Properties predicted by machine learning (not calculations)

We ran ML-DFT (r2SCAN) on Mg2IrPdAl2 (space group P-6m2) and found that its figure of merit ρ0λ is 12.7 ×10⁻¹⁶ Ω m².

When PdPbSe4 (space group P2/m) is calculated with ML-r2SCAN+rVV10, the reflectivity (633 nm) is 53.4 %.